{"formula": "Na4BaPd3F12", "sg": "Im-3, cubic", "xc": "ML-HSE06", "estimated band gap [eV]": 3.85}
{"formula": "PbGdFeTiO6", "sg": "Pc, monoclinic", "xc": "ML-r²SCAN", "bulk modulus [GPa]": 162}